Neural-network predictions for possibly hypothetical materials (not simulated directly)

According to ML-r²SCAN, a neutral vacant oxygen site in Eu10MnV2Ru5O25 in I4mm (O-rich) has a formation energy of 3.60 eV. According to an ML model of a learned potential, amorphous Ge61Ta39 oxide has a density of 4.68 g/cm³.